| Compound | Symmetry | System | Functional | Ionization energy [eV] |
|---|---|---|---|---|
| Ba2ZnAs2 | Cmc21 | (130) surface | ML-r2SCAN+rVV10 | 3.0 |
| Ag1 Ca2 La1 S4 | P2/m, No. 10 | (111) face | ML-DFT-r2SCAN | 4.7 |